Machine-learned estimates follow: all values approximate what the named method would give, and none is a calculation or measurement. Some random noise has been added.

Within the surrogate r2SCAN+rVV10 approximation, the work of separation (relaxed separated slabs minus the joined interface, per unit area, with the impurity on its preferred side) for rock salt-type NaCl(110) coated with RuAl(110), with S at 13.7 atoms per nm² at the boundary (remark: this method failed a lab check: a work of adhesion's change between two substrates) takes the value about 0.4 J/m2.
The surrogate r2SCAN+rVV10 prediction for the work of separation (relaxed separated slabs minus the joined interface, per unit area, with the impurity on its preferred side) of rutile-type RuO2(110) coated with Ni(111), with Mg impurities at 3.8e14 cm⁻² at the boundary (remark: this method has passed no lab check, and failed one on pairs that react) is 1.9 J/m².
Entry for an overlayer of Ir(001) on Ta3N5(011) (pseudobrookite structure) with 8.0 atoms/nm² of C at the buried interface (remark: this method failed its lab check): surrogate r2SCAN+rVV10 work of separation = 2.0 J/m².
The surrogate r2SCAN+rVV10 functional places the relaxed separation energy per unit area for a film of Ba(110) on CuAl2-type Ta2Si(112) with 9.5e14 S atoms per square centimetre at the interface (remark: this method has passed no lab check, and failed one on pairs that react) at about 1.36 J/m2.
For a film of Mg(0001) on TiB(101) (FeB structure) with a sheet density of 7.8e14 H atoms per cm² at the interface (remark: not checked against measurements), the work of separation (relaxed separated slabs minus the joined interface, per unit area, with the impurity on its preferred side) expected from surrogate r2SCAN is 1.26 J/m².
Estimated interfacial work of separation for a film of NiAl(110) on rock salt-type NbN(001) with 8.6 atoms/nm² of C at the interface (remark: not checked against measurements) (surrogate r2SCAN): 1.7 J/m2.
Entry for MgF2(100) (rutile structure) covered first with 8.0e14 Cl atoms per square centimetre and then with Ga(010) (remark: not checked against measurements): surrogate r2SCAN relaxed adhesion energy (work per area to split the interface, minimized over which surface keeps the impurity) = 0.2 J/m2.
